Predictions of a model fitted to DFT for known or invented materials (not first-principles results).

| Crystal | Space group | Theory | Hole mass [mₑ] |
|---|---|---|---|
| La₃PrZr₄S₄O₁₀ | I4mm | ML-r2SCAN | 0.98 |
| CdTh(PO₄)₂ | P3̄m1 | ML-r2SCAN | 2.49 |
| Ra₂YbBiO₆ (radium ytterbium bismuth oxide) | Fm3̄m | ML-r2SCAN | 2.74 |
| Ba₃CuAs₂O₉ | C2/m | ML-r2SCAN | 4.0 |
| SrIn2O4 | C2/m | ML-r2SCAN+rVV10 | 2.88 |
| PbNbO₄ (lead niobium oxide) | I4₁/a | ML-r2SCAN | 2.35 |
| Ca₂SnO₄ (calcium tin oxide) | Cm | ML-r2SCAN+U | 4.3 |
| RbBaSiO₃(OH) | P2₁ | ML-r2SCAN | 6.5 |
| Tl₄TiSe₄ (thallium titanium selenide) | P2₁/c | ML-r2SCAN+rVV10 | 1.75 |
| K2IF | P4/nmm | ML-r2SCAN+rVV10 | 2.84 |
| KRbHg₄H₅Br₅ | P1̄ | ML-r2SCAN+rVV10 | 2.46 |
| Cs₃Sr₂PaTe₆ (cesium strontium protactinium telluride) | C2/m | ML-r2SCAN+rVV10 | 1.99 |
| Bi₃BS₆ | P6̄2c | ML-r2SCAN+rVV10 | 1.28 |
| SrGaO(BO₃) | Pbam | ML-r2SCAN | 6.0 |
| Ca₃Be₂TiSi₂As₆O₂₀ | P3̄c1 | ML-r2SCAN | 3.9 |
| Gd₂Fe₃SbO₁₂ | C2/c | ML-r2SCAN+U | 4.5 |